Machine-learning estimates for possibly hypothetical materials (not simulated directly):

Formula, Space group, Case, Method, Result
SrIrF₆, R3̄, -, ML-r2SCAN and HSE06, electronic permittivity 2.3
Ta4ZnGe, P4/mcc, (210) surface, ML-PBEsol, surface energy 2.7 J/m2
Al₁₂In₈Ag₅Sb₅Se₄₀, C2/m, -, ML-HSE06, estimated band gap 1.6 eV
Ir₂Si in contact with CdZnTe₂(001), -, -, ML-r²SCAN, interface energy 1.2 J/m²